# Estimates from a network trained on simulations for materials that may not exist (not simulated directly)

Q: What does ML-r²SCAN give for the B₄CrNd (010) surface [Pbam, orthorhombic]?
A: The surface energy is 2.64 J/m2.

Q: What does ML-r²SCAN give for the Ba₂C₃FO₉Yb (013) surface [P2₁/m, monoclinic]?
A: The surface energy is 0.51 J/m2.